Estimates, from a fitted model

Columns: ML-estimated volume per atom V₀ [Å³]; ML-estimated characteristic Debye temperature [kelvins]
BaCu2B2O6 [I-42m, tetragonal] = 12.86 330
LuK2C2O6F [C2/c, monoclinic] = 14.00 360
Mn6Eu9Ge6P14 = 21.5 290
AuEu3V3Sm3O18 = 13.90 350
W4VO14 = 13.76 370
C2H5AsSeCl = 13.94 190
Ga13Si5H18FO38 = 9.26 540
AuRbCl4O12 = 15.90 200
P3Ru2 = 14.31 560
Eu2C3Cl3O6F21 = 14.54 200
ZnCs2Sb2 [Cmc21, orthorhombic] = 40.2 140
ScPH5CO7 = 10.56 400
PO24I3 = 16.47 210
Ag2ZrTeO6 = 12.46 410
AlCrSr = 24.8 270
Cr2MgSe4 [Fd-3m, cubic] = 21.6 260